| compound | space group | case | theory | remark | result |
|---|---|---|---|---|---|
| amorphous Hf47Zr45Sr8 oxide | - | - | ML-r²SCAN+rVV10 | a learned potential made the glass | elastic modulus 133 GPa |
| melt-quenched amorphous Al0.75Ta0.25O1.75 | - | - | ML-r²SCAN+rVV10 | a learned potential made the glass | ΔE_f -3.16 eV/atom |
| YTaO4 | P2/c, no. 13 | Ta_i, at the allowed chemical potentials that minimize its formation energy | ML-r²SCAN with HSE06 band edges | further charges may be stable | formation energy (E_F = E_g/2) 1.57 eV |
| Nb(110)–1L MoSSe (Se side down) interface | - | - | ML-r²SCAN+rVV10 | - | work per unit area to rigidly separate the interface 1.68 J m-2 |